Estimates from a network trained on simulations for materials that may not exist

When the (10-17) face of indium monotelluride in R3m is calculated with an ML model of the study of adsorption in HSE06+D4 (starting from r2SCAN+rVV10's structures), the S* adsorption energy ΔE_ads (hybrid DFT, HSE06+D4) is 0.24 eV.
We ran ML-r2SCAN+rVV10 on PbF2(111) [Fm-3m] grown on TlInTe2(100) [I4/mcm] (remark: this method failed a lab check) and found that its interface separation energy is 0.30 J m-2.
We ran ML-HSE06 on a learned potential's paths on Os vacancy migration in OsSiS in P2_1/c (ion charge: 3, path: the easiest) and found that its migration barrier is 3.21 eV.
When the TaB2/ZnO(000-1) contact is calculated with ML-r2SCAN meta-GGA, the γ_int is -1.10 J m-2.